Machine-learning estimates, not calculations

monoclinic HfO2, nearest-neighbor pair of a Li atom at an interstitial site and W on the Hf site; estimated HSE06; neutral-state association energy 1.06 eV